## glassy Sc2O3/Y2O3/La2O3-doped SiO2 (11.3 mol% Sc2O3, 6 mol% Y2O3 and 1.8 mol% La2O3)
ML-r2SCAN meta-GGA results
remark: a learned potential made the glass
formation energy E_f: -3.15 eV atom⁻¹

## RbMgMoF6 [Imma]
ML-r2SCAN+U results
electron effective mass: 0.91 m_e

## Y2SiZnC [P4/mmm, No. 123]
ML-r2SCAN meta-GGA results
G: 69 GPa

## Ag4CdGe2S7 [Cc, No. 9]
ML-G0W0 with spin-orbit coupling results
estimated band gap: 1.90 eV

## Ti3CAs [P2/m, No. 10]
ML-r2SCAN meta-GGA results
estimated band gap: 0.00 eV

## (20-21)-oriented ZrTi2Nb surface [P6/mmm, No. 191]
ML-r2SCAN meta-GGA results
surface energy: 1.98 J m-2

## CsW3O(PO4)(P2O7)2 [Cm, No. 8]
ML-r2SCAN meta-GGA results
static k value: 8.6

## (001)-oriented TiV4W3 surface [Pmmm, No. 47]
an ML model of the study of adsorption in HSE06 (starting from r2SCAN's structures) results
ΔE_H* (HSE06): -1.22 eV

## La12AgIn3 [P4/mmm, No. 123]
ML-r2SCAN meta-GGA results
estimated band gap: 0.00 eV

## Fm-3m Au(110) on Pa-3 MgSe2(100)
ML-r2SCAN+rVV10 results
remark: this method failed a lab check
W_sep: 0.93 J m-2

## glassy La2O3-ZrO2-MgO-HfO2 (35.9 mol% MgO, 19.8 mol% La2O3 and 7.2 mol% HfO2, balance ZrO2)
ML-r2SCAN+rVV10 results
remark: a learned potential made the glass
ΔE_f: -3.51 eV atom⁻¹

## Rh(001)/NiSi2(111) (fluorite structure) stack
ML-r2SCAN+rVV10 results
remark: this method failed a lab check
W_sep: 4.72 J m-2

## Ag12Au4S7Se [P1, No. 1]
ML-r2SCAN meta-GGA results
formation energy from the elements: -0.11 eV atom⁻¹

## glassy Ga2O3-doped ZrO2 (21.2 mol% Ga2O3)
ML-r2SCAN with HSE06's shift results
remark: a learned potential made the glass; this method failed a lab check
estimated Tauc gap: 5.10 eV

## glassy La0.76B0.24OxNy (N/(N+O) = 0.06)
ML-r2SCAN+rVV10 results
remark: a learned potential made the glass
ΔE_f: -3.39 eV atom⁻¹

## LiMgH3 [R-3], (10-11) surface
ML-r2SCAN meta-GGA results
ionisation energy: 5.51 eV